| Compound | Space group | Functional | Electrical resistivity at 300 K [μΩ-cm] |
|---|---|---|---|
| Li₃Ti₆Al₃ZnIr₁₁ | #225 | ML-DFT (r2SCAN) | 11.7 |
| Mo₃Pd₂N | #213 | ML-DFT (r2SCAN) | 106 |
| Dy₂Rh₁₂As₇ | #193 | ML-DFT (r2SCAN) | 118 |
| Hf₃V₈Mo | #160 | ML-DFT (PBEsol) | 139 |
| Ca₄NTe₂ | #139 | ML-DFT (r2SCAN) | 64 |
| CoRuAlSi | #47 | ML-DFT (r2SCAN) | 6.4 |
| PtPd₃ | #194 | ML-DFT (r2SCAN) | 15.2 |
| AuSn₅Ge | #146 | ML-DFT (r2SCAN) | 46.1 |